These calculated values have been blurred a little, so none is exact

[approximate HSE06] bixbyite In2O3, interstitial F next to interstitial F (remark: F_i–F_i can rearrange into a lower defect; F_i can rearrange into a lower defect): binding energy (positive if they attract) (F_i(-1) + F_i(-1) → F_i–F_i(-2)) = -0.51 eV
[approximate HSE06] HfZrO4 (Pc), H interstitial beside a Hf vacancy, an ordered alloy (remark: the host may rearrange around v_Hf–H_i(+1); the host may rearrange around v_Hf–H_i(0)): +1/0 level relative to the VBM = 1.21 eV
[approximate HSE06] InGaZnO4 (P2/m), nearest-neighbour configuration of Li at a site normally held by Zn and H at an interstitial site, an ordered alloy: binding energy associated with Li_Zn(-1) + H_i(+1) → Li_Zn–H_i(0) = 0.84 eV
[approximate HSE06] GaN (P63mc), interstitially diffusing P [+3], wurtzite: diffusion barrier (within the (0 0 1) plane) = 1.48 eV
[approximate HSE06] β-Si3N4, B_Si substitution next to substitutional C on the Si sublattice: ε(0/-1) referenced to the valence band edge = 1.47 eV
[approximate HSE06] monoclinic HfO2 (P21/c), Ca_Hf-N_O complex (remark: the host may rearrange around Ca_Hf–N_O(+5); Ca_Hf–N_O(+5) may not be converged; the host may rearrange around Ca_Hf–N_O(+4); Ca_Hf–N_O(+4) may not be converged): location of ε(+5/+4) above the valence band edge = 0.26 eV
[approximate HSE06] hexagonal La2O3, N on O's site next to Y on La's site (remark: the host may rearrange around N_O–Y_La(+5); N_O–Y_La(+5) may not be converged; the host may rearrange around N_O–Y_La(+4)): ε(+5/+4) referenced to the valence band edge = 1.24 eV
[approximate HSE06] wurtzite ZnO, 1NN complex of Sn occupying one Zn site with one Ag atom in place of a host Zn atom: binding energy (Fermi level at the valence band's top) = -0.26 eV